- intermetallic MoRe6Os3 (space group #38): ML-DFT (PBEsol) shear modulus 212 GPa
- BaNdGaSnPtO8 (space group #2): ML-r²SCAN+U shear modulus 62 GPa
- intermetallic HfGaRh4Al2 (space group #123): ML-DFT (r2SCAN) shear modulus 78 GPa
- Sr(IO3)2 (space group #11): ML-r²SCAN+U+rVV10 shear modulus 22.3 GPa
- intermetallic Ta2SnPt9 (space group #72): ML-DFT (r2SCAN) shear modulus 86 GPa
- intermetallic SrPd2Al2 (space group #139): ML-DFT (r2SCAN) shear modulus 26.5 GPa
- intermetallic MgNiGa2 (space group #38): ML-DFT (r2SCAN) shear modulus 38.1 GPa
- Zn7Ag6P (zinc silver phosphide) (space group #146): ML-DFT (r2SCAN) shear modulus 27.6 GPa